ML estimates for possibly hypothetical materials

We ran ML-r2SCAN+rVV10 with HSE06 band edges on the interface between Al₃Sc(111) and rutile-structured MgF₂(100) and found that its ΦBn is 2.34 eV. We ran ML-r2SCAN+rVV10 with HSE06 band edges on the interface between Mo(110) and matlockite-structured LaOBr(001) and found that its ΦBn is 1.23 eV.